ML estimates for known or invented materials

## hexagonal Yb2Tl2SbPd [P-62m]
ML-r2SCAN results
plasma frequency ωp: 2.29 eV